CaSc2Ga4 intermetallic (Immm) | ML-r2SCAN | universal anisotropy index A^U 0.61